Machine-learning estimates, not calculations

Fm-3m HfC(100) on P6322 Ni3N(0001) / ML-estimated r2SCAN+rVV10 / work of separation W_sep: 3.47 J/m2
PbF2 (110)/SnSb2Te4 (0001) / ML-estimated r2SCAN+rVV10 / work of separation W_sep: 0.23 J/m2
V5Si3 (100)/Cu (100) / ML-estimated r2SCAN+rVV10 / work of separation W_sep: 3.61 J/m2
K (110)/PtGe (011) / ML-estimated r2SCAN+rVV10 / work of separation W_sep: 1.3 J/m2
Hf (0001)/LiF (100) / ML-estimated r2SCAN+rVV10 (remark: this method failed a lab check: work of separation) / work of separation W_sep: 0.61 J/m2
WTe2 (001)/TaMoN (001) / ML-estimated r2SCAN+rVV10 / work of separation W_sep: 0.93 J/m2
HoTl (100)/TiS3 (001) / ML-estimated r2SCAN+rVV10 (remark: this method failed a lab check: work of separation) / work of separation W_sep: 3.26 J/m2
TaP (001)/BaTiF6 (01-12) / ML-estimated r2SCAN+rVV10 (remark: this method failed a lab check: work of separation) / work of separation W_sep: 1.33 J/m2
SrHfO3 (010)/RbHoO2 (0001) / ML-estimated r2SCAN+rVV10 / work of separation W_sep: 0.36 J/m2
Bi(0001) on SrSnO3(001) (orthorhombic perovskite structure) / ML-estimated r2SCAN+rVV10 (remark: this method failed a lab check: a work of adhesion's change between two substrates) / work of separation W_sep: 0.58 J/m2
Mg(0001) on Mo2N(101) (anti-anatase structure) / ML-estimated r2SCAN+rVV10 (remark: this method has passed no lab check, and failed one on pairs that react) / work of separation W_sep: 2.52 J/m2
LaCrO3 (100)/Xe (110) / ML-estimated r2SCAN+rVV10 / work of separation W_sep: 0.27 J/m2